These calculated values have been blurred a little, so none is exact

## wurtzite AlN, interstitial Cl ($\mathrm{Cl_{i}}$) diffusion, q=-1
approximate r²SCAN results
remark: r2SCAN's barrier changed by +0.32 eV from the smaller supercell to the larger, so it may not be converged in the cell's size
migration barrier in the (0 0 1) plane: 0.92 eV

## ZnO in P63mc, Sn migration by the interstitial mechanism, wurtzite, charge +4
approximate HSE results
remark: r2SCAN's barrier changed by +0.32 eV from the smaller supercell to the larger, so it may not be converged in the cell's size; In r2SCAN another form that isn't compact lies up to 0.3 eV below the one that the barrier counts from
migration barrier in the (0 0 1) plane: 2.19 eV

## ordered zinc-blende InGaAs$_2$, interstitial C ($\mathrm{C_{i}}$) diffusion, q=+2
approximate r²SCAN results
migration barrier in the (0 0 1) plane: 0.87 eV

## bixbyite Y$_2$O$_3$, vacancy-assisted diffusion of substitutional Ti on Y sites, q=-2
approximate r²SCAN results
three-dimensional migration energy: 2.42 eV